# Surrogate-model predictions for real and hypothetical materials (not calculations)

[ML-r2SCAN+rVV10] caesium chloride (Fm3̄m) (remark: without LO-TO splitting): highest optical phonon frequency at Γ = 124 cm^-1
[ML-HSE06 + spin-orbit coupling] GaSb/MgS0.3125Se0.6875 on InP(001) (remark: this method failed a lab check): band offset CBM(MgS₀.₃₁₂₅Se₀.₆₈₇₅) − CBM(GaSb) = 0.12 eV
[an ML model of the study of a defect (r2SCAN, against HSE06's band edges)] Be₄SeS₃ (Pmn2₁), hydrogen interstitial (remark: further charges may be stable): defect formation energy for a midgap Fermi level, minimized over the allowed atomic chemical potentials = 2.45 eV
[ML-DFT (r2SCAN)] calcium chromate(V) (C2/c), neutral vacant oxygen site, under oxygen-rich conditions: formation energy = 3.29 eV
[ML-hybrid DFT (HSE06)] Li₃Cd₂SbO₆ (C2/m): optical dielectric constant = 3.63
[ML-r2SCAN+rVV10] C6H5CuN4O2S (P21/c): formation energy per atom = -0.08 eV per atom
[ML-r2SCAN+rVV10] SrSiAs2 (I-42d), at 300 K: isotopically pure κph = 1.21 W/(m K)
[ML-DFT (r2SCAN)] Cs₂Nd₂(SeO₃)(WO₃)I₄ (Pm), temperature: 300: Tr(κL)/3 of the isotopically pure material at room temperature (BTE, r2SCAN functional) = 0.45 W/(m K)
[ML-hybrid DFT (HSE06)] Cs₆LiGe₈ (Fmm2): estimated energy gap = 1.30 eV
[ML-r2SCAN+rVV10] bilayer MnCl₂ (remark: this method failed a lab check): interlayer separation energy = 0.188 J/m2
[ML-r2SCAN+U on a learned potential's paths] Al2NiO4 (Cmce), Ni migration by the vacancy mechanism, charge: 2, path: the easiest: migration energy = 1.84 eV
[ML-r2SCAN with HSE06 band edges] AcPuO₅ (Immm), plutonium antisite on the actinium site (remark: further charges may be stable): (-1/0) thermodynamic transition level above the valence band edge = 2.54 eV